These calculated values have been blurred a little, so none is exact.

Our approximate r2SCAN estimate of the unrelaxed work of separation for an OsSr/amorphous HfO2 gate stack (remark: a learned potential made the glass) is 2.32 J/m^2.
Property: unrelaxed work of separation; system: a Ru3Ir/amorphous ZrO2 gate stack (remark: a learned potential made the glass); approximate r2SCAN value: 2.0 J/m^2.
The predicted unrelaxed work of separation for a largely disordered La/amorphous HfO2 gate stack (remark: a learned potential made the glass), using approximate r2SCAN, is about 2.9 J/m^2.
Approximate r2SCAN+rVV10 | the 1L-PdS2/Ag (110) interface | unrelaxed work of separation W_sep | 0.4 J/m^2
At the approximate r2SCAN+rVV10 level, the unrelaxed work of separation W_sep for the 1L-WSe2/Cu (111) interface is about 0.6 J/m^2.
System: a V3Ba/amorphous SiO2 gate stack (remark: a learned potential made the glass); functional: approximate r2SCAN; unrelaxed work of separation: about 2.07 J/m^2.
The approximate r2SCAN+rVV10 prediction for the unrelaxed work of separation W_sep of monolayer MoSi2N4 on CuZn(110) is about 0.24 J/m^2.
The approximate r2SCAN+rVV10 prediction for the unrelaxed work of separation W_sep of the 1L-WSSe (Se side down)/Ti (10-11) interface is about 1.88 J/m^2.
Based on approximate r2SCAN, the unrelaxed work of separation for a largely disordered HfIr/amorphous Al2O3 gate stack (remark: a learned potential made the glass) is estimated at about 4.43 J/m^2.
Within the approximate r2SCAN approximation, the unrelaxed work of separation for a largely disordered Al3Zr/amorphous HfO2 gate stack (remark: a learned potential made the glass) takes the value about 2.3 J/m^2.
[approximate r2SCAN] The unrelaxed work of separation for crystalline Ti on amorphous Al2O3 with 7 O/nm² between them (remark: a learned potential made the glass) is about 2.52 J/m^2.
